SiO2(01-11) [P3221]/InSe(0001) [R3m] by ML-r2SCAN+rVV10 (remark: this method failed a lab check) -> ideal work of separation 0.38 J/m²
Al(110) [Fm-3m]/PbTiO3(100) [Pm-3m] by ML-r2SCAN+rVV10 (remark: this method failed a lab check) -> ideal work of separation 1.66 J/m²
NbAs(001) [I41md]/SrBi2Ta2O9(100) [Cmc21] by ML-r2SCAN+rVV10 (remark: this method failed a lab check) -> ideal work of separation 3.50 J/m²
Fm-3m NaCl(100) on P21/c VON(100) by ML-r2SCAN+rVV10 (remark: this method failed a lab check) -> ideal work of separation 0.37 J/m²
LaB6(111) [Pm-3m]/TaP(001) [I41md], lattice match 2 by ML-r2SCAN+rVV10 (remark: this method failed a lab check) -> ideal work of separation 3.43 J/m²
Al(100) [Fm-3m]/Te2O5(001) [P21] by ML-r2SCAN+rVV10 (remark: this method failed a lab check) -> ideal work of separation 3.15 J/m²
I4/mmm Ba2ZrO4(001) on Pm-3m Ti3InN(110) by ML-r2SCAN+rVV10 (remark: this method failed a lab check) -> ideal work of separation 2.11 J/m²
NaBr(100) [Fm-3m]/LuNbO4(110) [C2/c] by ML-r2SCAN+rVV10 (remark: this method failed a lab check) -> ideal work of separation 0.64 J/m²
Nb2Se(001) [C2/m]/MnPt(110) [P4/mmm] by ML-r2SCAN+rVV10 (remark: this method failed a lab check) -> ideal work of separation 2.02 J/m²
PbTi3O7(001) [P21/m]/TiAl3(001) [I4/mmm] by ML-r2SCAN+rVV10 (remark: this method failed a lab check) -> ideal work of separation 2.17 J/m²
F-43m ZnTe(110) on Pmn21 Ag3PSe4(110) by ML-r2SCAN+rVV10 (remark: this method failed a lab check) -> ideal work of separation 0.36 J/m²
Pnnm FeSe2(010) on Pnma P2O5(100) by ML-r2SCAN+rVV10 (remark: this method failed a lab check) -> ideal work of separation 0.18 J/m²
CdS(10-10) [P63mc]/Zn2V2O7(111) [C2/m] by ML-r2SCAN+rVV10 (remark: this method failed a lab check) -> ideal work of separation 0.61 J/m²
NbP(001) [I41md]/InP(110) [F-43m] by ML-r2SCAN+rVV10 (remark: this method failed a lab check) -> ideal work of separation 2.80 J/m²
Pm-3m NdHg(100) on R-3m Bi2Te2Se(0001) by ML-r2SCAN+rVV10 (remark: this method failed a lab check) -> ideal work of separation 2.08 J/m²
Ni3Se2(10-11) [R32]/TeO3(11-20) [R-3c], lattice match 2 by ML-r2SCAN+rVV10 (remark: this method failed a lab check) -> ideal work of separation 1.55 J/m²
Pt(110) [Fm-3m]/Cu3VSe4(110) [P-43m], lattice match 2 by ML-r2SCAN+rVV10 (remark: this method failed a lab check) -> ideal work of separation 2.08 J/m²
Li(100) [Im-3m]/PbZrO3(001) [Pbam] by ML-r2SCAN+rVV10 (remark: this method failed a lab check) -> ideal work of separation 1.75 J/m²
Ni(111) [Fm-3m]/CaCl2(110) [Pnnm] by ML-r2SCAN+rVV10 (remark: this method failed a lab check) -> ideal work of separation 0.58 J/m²
LaPd3(100) [Pm-3m]/YScO3(001) [Pnma] by ML-r2SCAN+rVV10 (remark: this method failed a lab check) -> ideal work of separation 1.93 J/m²
CdCN2(11-20) [R-3m]/TiGe2(111) [Fddd] by ML-r2SCAN+rVV10 (remark: this method failed a lab check) -> ideal work of separation 0.87 J/m²
SiO2(001) [I-42d]/BaHfN2(001) [P4/nmm] by ML-r2SCAN+rVV10 (remark: this method failed a lab check) -> ideal work of separation 1.75 J/m²
Cu3PSe4(010) [Pmn21]/Te2O5(001) [P21] by ML-r2SCAN+rVV10 (remark: this method failed a lab check) -> ideal work of separation 0.47 J/m²
ZrN(100) [Fm-3m]/CdCN2(01-12) [R-3m] by ML-r2SCAN+rVV10 (remark: this method failed a lab check) -> ideal work of separation 1.25 J/m²
Pm-3m ThRh3(111) on P63/mmc WS2(0001) by ML-r2SCAN+rVV10 (remark: this method failed a lab check) -> ideal work of separation 1.34 J/m²
MgF2(110) [P42/mnm]/Cu3VS4(110) [P-43m] by ML-r2SCAN+rVV10 (remark: this method failed a lab check) -> ideal work of separation 0.48 J/m²
Im-3m Mo(100) on I-42d CuGaSe2(101) by ML-r2SCAN+rVV10 (remark: this method failed a lab check) -> ideal work of separation 2.61 J/m²
InAs(111)A [F-43m]/MgB4(100) [Pnma] by ML-r2SCAN+rVV10 (remark: this method failed a lab check) -> ideal work of separation 1.14 J/m²
TiGa3(112) [I4/mmm]/GeTe(11-20) [R3m] by ML-r2SCAN+rVV10 (remark: this method failed a lab check) -> ideal work of separation 1.25 J/m²
Sc3InN(110) [Pm-3m]/Cu(100) [Fm-3m] by ML-r2SCAN+rVV10 (remark: this method failed a lab check) -> ideal work of separation 2.56 J/m²
SnO2(100) [P42/mnm]/Pr2O2Te(102) [I4/mmm] by ML-r2SCAN+rVV10 (remark: this method failed a lab check) -> ideal work of separation 1.00 J/m²
Bi2SiO5(100) [Cmc21]/LaAlO3(01-12) [R-3c] by ML-r2SCAN+rVV10 (remark: this method failed a lab check) -> ideal work of separation 2.13 J/m²